{"compound": "ZnSe0.25Te0.75/CdSe on InP(001)", "method": "ML-HSE06 + SOC", "remark": "this method failed a lab check", "conduction band offset E_c(second layer) − E_c(first layer) [eV]": -1.22}